Surrogate-model predictions

LiGa(111) on top of BeS(110)
functional: ML-r2SCAN+rVV10
remark: this method failed a lab check: work of separation
interface separation energy: 0.4 J m⁻²

Pd13Te3(111) on top of MoB2(10-14)
functional: ML-r2SCAN+rVV10
interface separation energy: 3.1 J m⁻²

Fm-3m Au(111) on Pna21 ZnCl2(100)
functional: ML-r2SCAN+rVV10
remark: this method failed a lab check: work of separation
interface separation energy: 0.7 J m⁻²

Fe3O4(110) on top of NiSb2(110)
functional: ML-r2SCAN+rVV10
interface separation energy: 1.4 J m⁻²

P21/c Co2Al9(101) on I4/mmm TiH2(101)
functional: ML-r2SCAN+rVV10
interface separation energy: 2.3 J m⁻²

TbVO4(110) on top of TbPO4(100)
functional: ML-r2SCAN+rVV10
interface separation energy: 0.9 J m⁻²

Al(100) on top of BeSe(100)
functional: ML-r2SCAN+rVV10
remark: this method failed a lab check: work of separation
interface separation energy: 0.7 J m⁻²

Pt3Si(10-1) on top of Al(110)
functional: ML-r2SCAN+rVV10
interface separation energy: 3.6 J m⁻²

V(110) on top of VN(001)
functional: ML-r2SCAN+rVV10
remark: this method has passed no lab check, and failed one on pairs that react
work of interfacial separation per unit area: 4 J m⁻²

ZrGe2(001) on top of TiAl3(001)
functional: ML-r2SCAN+rVV10
interface separation energy: 3 J m⁻²

Ti6O(10-10) on top of CaTi2O4(010)
functional: ML-r2SCAN+rVV10
interface separation energy: 2.8 J m⁻²

VIr3(100) on top of Ta2N(0001)
functional: ML-r2SCAN+rVV10
interface separation energy: 7 J m⁻²

Fm-3m Ni(110) on P-3m1 Co2AlSi2(0001)
functional: ML-r2SCAN+rVV10
interface separation energy: 4.8 J m⁻²

Ti2O(0001) on top of YRh2(111)
functional: ML-r2SCAN+rVV10
interface separation energy: 3.9 J m⁻²

Ti(10-11) on top of Pd5B2(100)
functional: ML-r2SCAN+rVV10
interface separation energy: 4.4 J m⁻²

Ru(0001) on top of SnO2(100)
functional: ML-r2SCAN+rVV10
remark: this method failed a lab check: a work of adhesion's change between two substrates
work of interfacial separation per unit area: 2 J m⁻²

NiSi2(111) on top of PdTe(0001)
functional: ML-r2SCAN+rVV10
interface separation energy: 2.6 J m⁻²

Er(10-10) on top of VIr3(111)
functional: ML-r2SCAN+rVV10
interface separation energy: 4.2 J m⁻²

P4/nmm NdSF(001) on F-43m AlAs(110)
functional: ML-r2SCAN+rVV10
interface separation energy: 0.8 J m⁻²

K2S3(100) on top of MgWO4(110)
functional: ML-r2SCAN+rVV10
interface separation energy: 0.6 J m⁻²

Pnma Pt3Ge2(100) on R-3m SrCN2(11-20)
functional: ML-r2SCAN+rVV10
remark: this method failed a lab check: work of separation
interface separation energy: 1.1 J m⁻²

Nb(110) on top of YTaO4(001)
functional: ML-r2SCAN+rVV10
remark: this method failed a lab check: work of separation
interface separation energy: 2 J m⁻²

CoSn2(100) on top of ZnGeN2(100)
functional: ML-r2SCAN+rVV10
remark: this method failed a lab check: work of separation
interface separation energy: 1.7 J m⁻²

CoSn(20-21) on top of Al2Ge2O7(11-1)
functional: ML-r2SCAN+rVV10
remark: this method failed a lab check: work of separation
interface separation energy: 1 J m⁻²

MnPt(110) on top of LaCrO3(110)
functional: ML-r2SCAN+rVV10
remark: this method failed a lab check: work of separation
interface separation energy: 1.7 J m⁻²

Im-3m Li(110) on I4/mcm Nb5Si3(101)
functional: ML-r2SCAN+rVV10
interface separation energy: 2 J m⁻²

Ti2InN(0001) on top of MgO2H2(0001)
functional: ML-r2SCAN+rVV10
remark: this method failed a lab check: work of separation
interface separation energy: 0.5 J m⁻²

TaSi2(10-10) on top of Pt(111)
functional: ML-r2SCAN+rVV10
interface separation energy: 4.7 J m⁻²

K2UO4(001) on top of LiF(100)
functional: ML-r2SCAN+rVV10
interface separation energy: 0.3 J m⁻²

I4/mcm Hf2Si(101) on P63/mmc NiSb(10-10)
functional: ML-r2SCAN+rVV10
interface separation energy: 2.8 J m⁻²

V5Si3(100) on top of BiOI(001)
functional: ML-r2SCAN+rVV10
remark: this method failed a lab check: work of separation
interface separation energy: 1.1 J m⁻²

TiGa3(112) on top of YScO3(100)
functional: ML-r2SCAN+rVV10
remark: this method failed a lab check: work of separation
interface separation energy: 1.5 J m⁻²